Within ML-DFT (r2SCAN), triclinic Yb2Ni3V6 (P-1) is found to have a reflectance at a wavelength of 633 nm of 59.4 %.

Within ML-DFT (r2SCAN), cubic Sc4NiIn12 (Im-3m) is found to have a reflectance at a wavelength of 633 nm of 62.7 %.